Estimates, from a fitted model

Each compound, then its ML-estimated formation enthalpy [eV/atom]
Te0.1Nb0.9Os0.99 = -0.21
K3Na3ErCd3Cl15 = -1.96
RbSn2HgCl7 = -1.27
KCrF4 = -3.09
orthorhombic CuGe (Pnma, No. 62) = -0.01
PdAl3 = -0.52
CuAgSe2 = -0.15
SbClS = -0.62
Ni2F5 = -2.03
Pr11Cr4Ge6 = -0.62
Y2Co17 = -0.11
AuCeGa2Mn = -0.54
I6N6 = 0.57
Ba3H2Br4 = -2.01
hexagonal Ni3Rh (P63/mmc, No. 194) = -0.02
Si6Ru23 = -0.20
orthorhombic NSe2 (Pnma, No. 62) = 0.47
K2NaLaCl6 = -2.43
TmCd3I9 = -0.92
Cs6TaHg3Br17 = -1.42
tetragonal NaAl2 (I-42d, No. 122) = -0.03
TeSb = -0.12
orthorhombic NaH2IO (Cmcm, No. 63) = -1.20
Fe2ReO6 = -1.65